These calculated values have been blurred a little, so none is exact

- monoclinic HfO2, nearest-neighbor pair of a F interstitial and Y at a Hf site: approximate HSE06 (remark: Y_Hf–F_i can rearrange into a lower defect; F_i can rearrange into a lower defect) binding energy for E_F pinned at mid-gap 0.1 eV
- 4H-SiC, Al substituting for Si paired with B in place of one C atom: approximate HSE06 association energy for Al_Si(-1) + B_C(0) → Al_Si–B_C(-1) 0.26 eV